Predictions of a model fitted to DFT for known or invented materials.

We ran ML-HSE06+SOC on In0.125Al0.875As0.5625Sb0.4375/In0.9375Al0.0625As0.1875P0.8125 on Zn0.125Cd0.875Se(001) (remark: this method failed a lab check) and found that its electron barrier from the first layer into the second is -0.69 eV. When amorphous Sc0.6Al0.4O1.5 in contact with monolayer WS2 is calculated with ML-r2SCAN with hybrid band edges (remark: a learned potential made the glass; this method failed a lab check), the electron barrier is 2.28 eV. We ran ML-r2SCAN+rVV10 on the monolayer GaS/TiN (100) interface and found that its unrelaxed work of separation is 0.70 J/m². When Cu(001) on Y2Si2O7(110) (thortveitite structure) is calculated with ML-r2SCAN+rVV10 with HSE06 band edges, the electron barrier is 2.38 eV.